Learned estimates of DFT results for possibly hypothetical materials:

Calculations on amorphous Si41B40Sr11La8 oxynitride with 20% N with ML-r2SCAN with HSE06's shift (remark: a learned potential made the glass; this method failed a lab check) yield an estimated Tauc gap energy E_T of 5.47 eV.
With ML-r2SCAN meta-GGA, we obtain for Sn3Zr2MnO9 [I-4m2] a valence-band hole effective mass of 2.85 mₑ.